Estimated by a model fitted to DFT

Calculations on R-3m Bi2GeTe4(0001) on R-3m RbNdS2(0001) with ML-r²SCAN+rVV10 yield an ideal work of separation (W_sep) of 0.28 J m-2.
Calculations on trigonal MgAl2C2 (0001) covered by C15 YPt2 (111) with ML-r²SCAN+rVV10 (remark: this method failed a lab check: work of separation) yield an ideal work of separation (W_sep) of 2.56 J m-2.